Learned estimates of DFT results:

formula  space group  functional  elastic stiffness constant C12 [GPa]
orthorhombic IrRu3  Pmm2  ML-r2SCAN  197
Sc4InN3  P63/mmc  ML-r2SCAN  80
Sc3NbAl8  P1  ML-r2SCAN  52
monoclinic K3EuP2O8  P21/m  ML-r2SCAN  32
tetragonal ordered ZrNiRhIn0.5Al0.5  P-4m2  ML-r2SCAN  111
orthorhombic ordered PtGe0.5Si0.5  Pmn21  ML-r2SCAN  145
tetragonal MoWAsO  P4/nmm  ML-r2SCAN  146
monoclinic Mg3Ca4Ge4  C2/m  ML-r2SCAN  26
Er3Cu4Si4  P63mc  ML-r2SCAN  72
orthorhombic Mg3Tm2Er4Se12  Pnma  ML-r2SCAN  40
triclinic Sn4Rh3Rb3O14  P1  ML-r2SCAN  57
cubic MgNiGa6  Pm-3  ML-r2SCAN  49
hexagonal Ga3Rh2RuSc3  P-62m  ML-r2SCAN  125
K3PaNp2O9  C2  ML-r2SCAN+U  60
orthorhombic ThCdSe3  Cmcm  ML-r2SCAN  46
monoclinic Hg2Ag2SiSe3S2  Cc  ML-r2SCAN  39